a RbAgO(101)/CuInS2(103) junction was studied in ML-r2SCAN+rVV10 (remark: this method failed a lab check), where its work of separation equals 0.8 J/m².
a Bi4Se3(0001)/ZnSb(100) junction was studied in ML-r2SCAN+rVV10 (remark: this method failed a lab check), where its work of separation equals 0.3 J/m².
Within ML-r2SCAN+rVV10, P-4m2 InGaP2(112) [zincblende (110)] on I4/m Ba2CaWO6(112) (remark: this method failed a lab check) is found to have a work of separation of 1.1 J/m².
Within ML-r2SCAN+rVV10, a LiPb(01-12)/CuGaSe2(103) junction (remark: this method failed a lab check) is found to have a work of separation of 1.0 J/m².
a LaSb(100)/BAs(111)B junction, coincidence cell 2 was studied in ML-r2SCAN+rVV10 (remark: this method failed a lab check), where its work of separation equals 1.2 J/m².
a ScAl3(100)/CoGe(001) junction was studied in ML-r2SCAN+rVV10 (remark: this method failed a lab check), where its work of separation equals 3.6 J/m².
a Cu(111)/Bi2GeTe4(0001) junction was studied in ML-r2SCAN+rVV10 (remark: this method failed a lab check), where its work of separation equals 1.0 J/m².
a Cs2PtCl6(111)/ZnO(0001)A junction was studied in ML-r2SCAN+rVV10 (remark: this method failed a lab check), where its work of separation equals 0.6 J/m².
Within ML-r2SCAN+rVV10, a TiC(100)/RbErS2(0001) junction (remark: this method failed a lab check) is found to have a work of separation of 0.3 J/m².
Within ML-r2SCAN+rVV10, a PdCoO2(01-12)/Cu(111) junction (remark: this method failed a lab check) is found to have a work of separation of 2.2 J/m².
Fm-3m ZrN(100) on R-3 SbI3(10-11) was studied in ML-r2SCAN+rVV10 (remark: this method failed a lab check), where its work of separation equals 1.2 J/m².
Within ML-r2SCAN+rVV10, a TeO2(110)/CaSe(100) junction (remark: this method failed a lab check) is found to have a work of separation of 0.6 J/m².
Within ML-r2SCAN+rVV10, a NbSb2(20-1)/IrO2(100) junction (remark: this method failed a lab check) is found to have a work of separation of 2.3 J/m².
Within ML-r2SCAN+rVV10, a LaOF(001)/cubic C(100) junction (remark: this method failed a lab check) is found to have a work of separation of 1.5 J/m².
a Cu3Al(100)/LiNbO2(0001) junction was studied in ML-r2SCAN+rVV10 (remark: this method failed a lab check), where its work of separation equals 0.9 J/m².
Within ML-r2SCAN+rVV10, a KAs(001)/Ge(110) junction, coincidence cell 2 (remark: this method failed a lab check) is found to have a work of separation of 0.6 J/m².
Within ML-r2SCAN+rVV10, Pm-3m NiAl(110) on Fm-3m SnTe(100) (remark: this method failed a lab check) is found to have a work of separation of 1.1 J/m².
a MgIn2S4(100)/SiC(110) [F-43m] junction was studied in ML-r2SCAN+rVV10 (remark: this method failed a lab check), where its work of separation equals 1.7 J/m².
a Cu2ZnGeS4(001)/BiGaO3(001) junction was studied in ML-r2SCAN+rVV10 (remark: this method failed a lab check), where its work of separation equals 0.6 J/m².
a Pt(110)/CdCN2(01-12) junction was studied in ML-r2SCAN+rVV10 (remark: this method failed a lab check), where its work of separation equals 1.4 J/m².
Within ML-r2SCAN+rVV10, P4/mmm TiAlN2(001) [rock salt (100)] on Fm-3m Pt(100) (remark: this method failed a lab check) is found to have a work of separation of 4.1 J/m².
Within ML-r2SCAN+rVV10, P-3m1 HfSe2(0001) on C2/m Pt3Si(10-1) (remark: this method failed a lab check) is found to have a work of separation of 0.8 J/m².
Fm-3m Pb(111) on F-43m CuI(110), fit 2 was studied in ML-r2SCAN+rVV10 (remark: this method failed a lab check), where its work of separation equals 0.4 J/m².
a HfN(100)/Cu2CdGeTe4(001) junction was studied in ML-r2SCAN+rVV10 (remark: this method failed a lab check), where its work of separation equals 1.5 J/m².